# Values estimated by a neural network for possibly hypothetical materials (not calculations)

Q: What does ML-r²SCAN give for ordered Mg0.875Zn0.125F2 (space group I4)?
A: The predicted least direct gap slope with log volume is -4.79 eV.

Task: estimate the ML-r²SCAN result for FeC4O6 (space group Pnnm).
Answer: predicted least direct gap slope with log volume 2.07 eV

Q: What does ML-r2SCAN+rVV10 give for ordered Cs0.75Na0.25Sn (space group Cmc21)?
A: The predicted least direct gap slope with log volume is 0.45 eV.

Task: estimate the ML-r2SCAN+rVV10 result for Al3 Br12 Fr3 Se3 Y2 (space group P-1).
Answer: predicted least direct gap slope with log volume 0.01 eV

Q: What does ML-r2SCAN+rVV10 give for Bi2 Mn2 S1 (space group C2)?
A: The predicted least direct gap slope with log volume is 1.09 eV.

Q: What does ML-r²SCAN give for N1 Nd8 P3 Te6 (space group Pnma) (remark: 4f levels left out)?
A: The predicted least direct gap slope with log volume is 2.20 eV.

Q: What does ML-r²SCAN give for O10 P2 Sn1 Sr2 Zn1 (space group P1)?
A: The predicted least direct gap slope with log volume is -4.46 eV.

Task: estimate the ML-r2SCAN+rVV10 result for Ag3 P1 S3 (space group C2/c).
Answer: predicted least direct gap slope with log volume 1.03 eV